Rough figures, taken from calculations and perturbed at random

approximate DFT-HSE06 predicts that the Fe-Cl pair (Fe_Ga–Cl_O) in β-Ga2O3 [C2/m] has an association energy for neutral pair from neutral constituents (energy released on pairing) of 1.43 eV.
approximate DFT-HSE06 predicts that Ag on Cd's site next to a vacancy of Cd in zinc-blende CdTe [F-43m] (remark: Ag_Cd–v_Cd can rearrange into a lower defect) has an association energy for neutral pair from neutral constituents (energy released on pairing) of 0.42 eV.
approximate DFT-HSE06 gives the N-Li pair (N_Se–Li_Zn) in zinc-blende ZnSe [F-43m] an association energy for (Li_Zn–N_Se)′ from Li_Zn′ + N_Se′ + h⁺ (energy released on pairing) of 0.22 eV.
approximate DFT-HSE06 gives the N-N pair (N_O–N_O) in monoclinic ZrO2 an association energy for (N_O–N_O)^{••} from N_O^{•} + N_O^{•} (energy released on pairing) of 3.27 eV.
approximate DFT-HSE06 gives the Nb-La pair (Nb_Hf–La_Hf) in monoclinic HfO2 an association energy for neutral pair from neutral constituents (energy released on pairing) of 3.24 eV.
approximate DFT-HSE06 gives C on O's site next to F on O's site in α-Al2O3 [R-3c] (remark: C_O–F_O(+7) has rearranged away from the named sites; C_O–F_O(+7) may not be converged; C_O(+6) may not be converged) an association energy for (C_O–F_O)^{•••••••} from C_O^{••••••} + F_O^{•} (energy released on pairing) of -2.18 eV.
approximate DFT-HSE06 gives Hf on Si's site next to Si on N's site in β-Si3N4 [P63/m] (remark: Hf_Si–Si_N(+3) may not be converged) an association energy for (Hf_Si–Si_N)^{•••} from Hf_Si^{×} + Si_N^{••} + h⁺ (energy released on pairing) of 3.06 eV.
approximate DFT-r2SCAN gives Cl migration by the interstitial mechanism in Y2O3 [Ia-3] (bixbyite, charge -1) a migration barrier in all three dimensions of 1.69 eV.